EuLa2Bi2 in P-1 by ML-r²SCAN+rVV10 -> ρ0 × λ 211 ×10⁻¹⁶ Ω m²
Sc2PtCuAs4 in Amm2 by ML-r2SCAN -> bulk modulus of elasticity 103 GPa
Hf6Ti2Co12Cu3Ag in I4/mcm by ML-r2SCAN -> atomization energy per atom 5.21 eV atom⁻¹
CaPd3Au2 in P6/mmm by ML-r2SCAN -> σ_abs/V for a small spherical nanoparticle in water at λ = 700–1350 nm 5.03 μm²/μm³
Fr2TiBr6 in Fm-3m by ML-r²SCAN and r²SCAN+rVV10 -> birefringence 0.004
LaPd3Ga2 in P6/mmm by ML-r2SCAN -> Poisson's coefficient ν 0.314
SiIr3O8 in Immm by ML-r2SCAN -> bulk modulus of elasticity 285 GPa
Sr2In5Sn in I4mm by ML-r2SCAN -> resistivity scaling figure of merit ρλ for the best axis 20.4 ×10⁻¹⁶ Ω m²
NaCuGe2 in Cmcm by ML-r2SCAN -> σ_abs/V for a small spherical nanoparticle in water at λ = 700–1350 nm 6.56 μm²/μm³
CuAl(11-2) [C2/m] contact on MgO(100) [Fm-3m], fit 2 by ML-r²SCAN+rVV10 with HSE06 band edges (remark: this method failed a lab check) -> p-SBH 4.03 eV
K2Li4AgBiF12 in Pna21 by ML-r²SCAN shifted to the HSE06 gap -> photovoltaic efficiency limit of a 0.5 μm film from direct optical transitions 2.7 %
CaAt2 in P-3m1 by ML-HSE06 -> predicted smallest same-k valence-to-conduction gap with SOC 2.98 eV